crystal & space group & case & functional & remark & result \\
\hline
AlSiNiGePt4 & Pm & - & ML-r²SCAN & - & bulk elastic modulus 198 GPa \\
SrFe2(P2O7)F2 & Pmmn & - & ML-HSE06 & - & clamped-ion dielectric permittivity ε(∞) 2.73 \\
K5Si2Ag3Pd2 (100) surface & P-42_1m & - & ML-r²SCAN & - & work function Φ 2.02 eV \\
amorphous In11Sn10Se79 & - & - & ML-r2SCAN+rVV10 & a learned potential made the glass & density (d) 4.87 g/cm3 \\
ScAl5C4O & R3m & - & ML-r2SCAN+rVV10 & - & bulk elastic modulus 178 GPa \\
BaSc6MnGePb5 & P2_13 & - & ML-r²SCAN & - & αV/3 at room temperature 14.6 ×10⁻⁶ K⁻¹ \\
Cu2GaSbS4 & Pmn21 & Sb on S's site & ML-DD-RSH-CAM & further charges may be stable & (+/0) level relative to the valence band maximum 0.39 eV \\
CuPO3 & P2_12_12_1 & P vacancy defect (Vac_P) & ML-HSE06 & further charges may be stable & (+/0) level relative to the valence band maximum 0.27 eV \\
BaI2Te6 & P-31m & Ba and I on each other's sites, charge: 0 & ML-r²SCAN & - & ΔE for site exchange of a nearby atom pair 1.59 eV \\
Zr3Se2 & R-3c & (10-10) surface & ML-r²SCAN & - & work function Φ 3.62 eV \\
Na6CdF8 & P1 & - & ML-r²SCAN & - & predicted bandgap 5.48 eV \\
B1 lithium fluoride (100) on top of half-Heusler YNiSb (100) & - & - & ML-r2SCAN+rVV10 with HSE06 band edges & - & VBO (LiF relative to YNiSb) -6.78 eV \\